| compound | symmetry | functional | result |
|---|---|---|---|
| Tl3LaCe2Se6 | C2/m, no. 12 | ML-r2SCAN+rVV10 | predicted band gap 0.97 eV |
| tetragonal ZnF2(100)/orthorhombic CdP2(100) interface | - | ML-r2SCAN+rVV10 with HSE06 band edges | valence-band offset (ZnF2 minus CdP2) -4.15 eV |
| ML WS2/MoSi2(110) | - | ML-r2SCAN+rVV10 | rigid work of separation 0.65 J m⁻² |
| amorphous Ge31Si12Se57 | - | an ML model of a learned potential | mass density (ρ) 4.12 g cm⁻³ |